Machine-learning estimates, not calculations

According to ML-HSE06, the nearest-neighbour configuration of Pd at a site normally held by Si and a single H interstitial in zinc-blende SiGe (an ordered alloy) has a pair binding energy at total charge +1 of 0.66 eV.
According to estimated HSE06, the 1NN complex of an interstitial O atom with an empty N lattice site in wurtzite GaN in P63mc has a binding energy associated with v_N(+1) + O_i(-2) → v_N–O_i(-1) of 2.83 eV.
According to estimated HSE06, La on B's site next to interstitial O in bulk hexagonal BN has a binding energy when E_F lies at mid-gap of 2.02 eV.
According to ML-estimated HSE06, the nearest-neighbour configuration of one H atom in an interstitial position and a single Mo atom replacing Ge in α-quartz GeO2 in P3121 has a Fermi-level-dependent binding energy at the host's own trapped hole's level of -1.12 eV.